Approximate values from a learned model (not simulated directly).

We ran ML-r2SCAN+rVV10 on amorphous Si$_{0.82}$Zr$_{0.18}$O$_{1.06}$N$_{0.62}$ (remark: a learned potential made the glass) and found that its E$_{form}$ is -2.3 eV atom⁻¹.
When Bi(0001) in contact with LaOBr(001) is calculated with ML-r2SCAN+rVV10 with HSE06 band edges, the n-type SBH is 1.6 eV.
When a Li dopant on a Hg site (Li$_\text{Hg}$) in mercury selenide (P3$_2$21) (under the most favorable growth conditions for the defect) is calculated with ML-r2SCAN+rVV10 with HSE06 band edges (remark: further charges may be stable), the formation energy for E$_F$ in the middle of the band gap is 0.3 eV.
When Sc$_3$ZrN (P2/m) is calculated with ML-DFT (PBEsol), the electrical resistivity at 300 K is 90 μΩ cm.
When 1L-h-BN contacted by Pt(110) is calculated with ML-r2SCAN+rVV10, the work per unit area to rigidly separate the interface is 0.7 J/m².
When amorphous Nb$_2$O$_5$–TeO$_2$–ZnO–WO$_3$ (19 mol% Nb$_2$O$_5$, 35.7 mol% TeO$_2$, 32.1 mol% ZnO, 13.1 mol% WO$_3$) is calculated with ML-r2SCAN+rVV10 (remark: a learned potential made the glass), the mass density (ρ) is 5.3 g cm⁻³.
We ran ML-r2SCAN+rVV10 with HSE06 band edges on Cu$_3$Au(111) in contact with tetragonal zirconia-structured ZrO$_2$(001) and found that its n-type SBH is 1.2 eV.
We ran ML-r2SCAN meta-GGA on NbGe$_2$/AlN(0001) and found that its interface energy per unit area is 2.4 J/m².
We ran ML-r2SCAN meta-GGA on FeHf$_2$O$_5$ (C2/c) (T = 300 K) and found that its κ$_{lat}$ without phonon-isotope scattering is 5 W/m-K.
When MgZnSn (P63/mmc) is calculated with ML-r2SCAN meta-GGA (remark: without LO-TO splitting), the highest Γ-point phonon frequency is 223 cm-1.
We ran ML-r2SCAN meta-GGA on BaNiAgSn$_2$ (I$\bar{4}$m2) and found that its estimated VBM–CBM gap is 0.0 eV.
We ran ML-r2SCAN+rVV10 on amorphous Ge$_{51}$As$_{24}$Se$_{15}$Te$_{10}$ (remark: a learned potential made the glass) and found that its mass density (ρ) is 5.1 g cm⁻³.
When Ir(001) in contact with Mo-ended Mo$_3$Si(001) is calculated with ML-r2SCAN+rVV10 (remark: this method failed a lab check), the interface separation energy is 5.3 J/m².
We ran ML-r2SCAN meta-GGA on Mg$_2$Ta$_4$Sn$_6$S$_8$O (C2/m) and found that its shear modulus is 28 GPa.
We ran ML-r2SCAN+rVV10 on P$\bar{3}$1m Ta$_2$N(0001) on top of Fm$\bar{3}$m SrTe(100) (remark: this method failed a lab check) and found that its work of separation per unit area is 1.4 J/m².
We ran ML-r2SCAN+rVV10 on Fm$\bar{3}$m Pb(110) on top of Amm2 BaTiO$_3$(010) (remark: this method failed a lab check) and found that its work of separation per unit area is 0.6 J/m².
When Pd$_3$P/InAlAs$_2$(001) is calculated with ML-r2SCAN with HSE06 band edges (remark: this method failed a lab check), the n-type SBH is 0.7 eV.
We ran ML-r2SCAN+rVV10 on amorphous P24S32Se44 (remark: a learned potential made the glass) and found that its mass density (ρ) is 3.1 g cm⁻³.
When CdV$_4$O$_8$ (Cm) is calculated with ML-r2SCAN+U (remark: without LO-TO splitting), the highest Γ-point phonon frequency is 723 cm-1.
When a TiMo gate electrode on a-ZrO$_2$ is calculated with ML-r2SCAN meta-GGA (remark: a learned potential made the glass; this method failed a lab check), the Φ$_m$,eff is 3.8 eV.
We ran ML-r2SCAN+D4 on BPH (Cm) and found that its shear modulus is 30 GPa.
We ran ML-r2SCAN meta-GGA on a (210) slab of PrNb$_9$In$_4$Cu$_2$W$_3$ (Fdd2) and found that its work function is 3.9 eV.
We ran ML-r2SCAN+rVV10 on amorphous B$_{81}$H$_{19}$ (mass density 2.046 g cm⁻³) (remark: a learned potential made the glass) and found that its E$_{form}$ is 0.2 eV atom⁻¹.
We ran ML-DD-RSH-CAM on N on Ga's site in GaP3N6 (P6/mmm) (remark: further charges may be stable) and found that its transition level ε(+/0) measured from the VBM is 1.2 eV.